ML-r2SCAN with HSE06 band edges gives Y_F in Au2 F8 Mg1 (P2_1/c, No. 14) (remark: further charges may be stable) a transition level above valence band (0/-1) of 3.62 eV.
ML-r²SCAN predicts that Br1 K3 O4 (Pnma, No. 62) has an electronic permittivity by r2SCAN of 2.44.
ML-r2SCAN+rVV10 gives Cmcm CaAg(010) on P63/mmc WS2(0001) (remark: this method failed a lab check) a work of separation of 0.81 J/m².
ML-r²SCAN gives amorphous Si56B39Sr5 oxide (remark: a learned potential made the glass) a static dielectric constant of 4.21.